Estimated by a model fitted to DFT

With ML-estimated r2SCAN+rVV10, we obtain for I4/mmm Pt2Si(112) on Pm-3m SrTl(111) a W_sep of 2.24 J/m^2.

With ML-estimated r2SCAN+rVV10, we obtain for a Co(10-11) [P63/mmc]/CuAlTe2(103) [I-42d] stack (remark: this method failed a lab check: work of separation) a W_sep of 2.1 J/m^2.